Estimates, from a fitted model

Each compound, then its ML-estimated mean atomic volume [Å³/atom]
CoGa2: 14.3
AsSe4Yb: 26
CsLa₆Ba₃PSe₁₄: 29
Nd₂Ru₂SiC: 18.6
Si7Sn2H9C2: 15.2
ZrPd₀.₉Fe₀.₁Si: 16.2
Dy₃Ni₂₉Ga₄B₁₀: 10.9
LuGa₂Pd₂: 17.4
Cs₀.₁Rb₀.₉InI₄: 46
Cs₃TlCl₆: 35
Zr₀.₆Mn₀.₄: 18.6
SrPdPb2: 27
K5Ag3Cl: 39
Pb₂GdTaO₆: 14.7
Sr₆Zr₂₃ (Fm3̄m): 27
EuRh₃B₄O₁₂: 10.0
Na₃YV₂O₈ (P3̄m1): 14.0
CaBN: 13.1
CsAsO2F2: 19.4
Sr₄NaTa₃O₁₂: 13.5
Ni₅Se₄Br₂N₁₂: 16.2
Ag4PbO4 (Cmcm): 15.4
HoP₀.₉₆As₀.₀₄O₄: 11.9
V₆O₅: 9.8